# Estimates from a network trained on simulations

ML-r2SCAN meta-GGA run on Mg4Zr3La (R-3m) finished: wavelength of the dip in reflectivity = 527 nm
ML-r2SCAN meta-GGA run on ordered Sc0.8Al0.2N (P4/mmm) finished: wavelength of the dip in reflectivity = 585 nm
ML-r2SCAN meta-GGA run on ordered Sr0.5Ca0.5PtGa (P-3m1) finished: wavelength of the dip in reflectivity = 524 nm
ML-r2SCAN meta-GGA run on LaTiCaIn (F-43m) finished: wavelength of the dip in reflectivity = 575 nm